Estimated by a model fitted to DFT

We ran surrogate HSE06 on the Cr-N pair (Cr_i–N_O) in ferroelectric orthorhombic hafnium oxide and found that its binding energy of the complex (positive = bound) for N_O[-] + Cr_i[2+] → (N_O-Cr_i)[+] is 1.17 eV.
When the vacancy-Sr pair (v_Si–Sr_Si) in 4H-silicon carbide is calculated with estimated HSE06, the binding energy of the complex (positive = bound) for Fermi level at the valence band maximum is 2.56 eV.
When Hf on Cu's site next to Li on Cu's site in Cu2O (space group Pn-3m) is calculated with ML-predicted HSE06, the binding energy of the complex (positive = bound) for Fermi level at the conduction band minimum is 0.12 eV.
We ran ML-predicted HSE06 on the Zn-Y pair (Zn_Zr–Y_Zr) in monoclinic zirconia and found that its binding energy of the complex (positive = bound) for Y_Zr[-] + Zn_Zr[0] → (Y_Zr-Zn_Zr)[-] is 0.75 eV.
When the O-Ca pair (O_i–Ca_Si) in sinoite (disilicon dinitride oxide) is calculated with ML-predicted HSE06, the binding energy of the complex (positive = bound) for Fermi level in the middle of the gap is 0.34 eV.
When the N-Se pair (N_i–Se_N) in gallium nitride is calculated with ML-predicted HSE06, the binding energy of the complex (positive = bound) for Se_N[+] + N_i[3+] → (Se_N-N_i)[4+] is -2.01 eV.
We ran estimated HSE06 on the Mo-F pair (Mo_Ga–F_P) in gallium phosphide and found that its binding energy of the complex (positive = bound) for F_P[0] + Mo_Ga[0] → (F_P-Mo_Ga)[0] is 1.07 eV.
When the F-O pair (F_i–O_C) in carbon (space group No. 227) is calculated with ML-predicted HSE06, the binding energy of the complex (positive = bound) for O_C[-] + F_i[-] → (O_C-F_i)[2-] is 1.05 eV.